Learned estimates of DFT results (not simulated directly):

## NaMgF₃ [Pm-3m]
ML-r2SCAN results
low-frequency dielectric constant: 13.6

## Ca₃Mo₂O₈ [C2]
ML-r2SCAN+U and HSE06 results
low-frequency dielectric constant: 13.8

## La₃InO₆ [Ia-3]
ML-r2SCAN results
low-frequency dielectric constant: 16.5

## K₃Rb₂OsRhO₆ [Pc]
ML-r2SCAN results
low-frequency dielectric constant: 9.0

## SrMg₂WN₄ [Pmn2₁]
ML-r2SCAN results
low-frequency dielectric constant: 10.1

## TaV₃O₄(PO₄)₄ [I4]
ML-PBEsol+U results
low-frequency dielectric constant: 15.2

## BaLa2Si3O10 [P21/m]
ML-PBE0 results
low-frequency dielectric constant: 12.3

## ScBiO₃ [Pnma]
ML-r2SCAN results
low-frequency dielectric constant: 47.9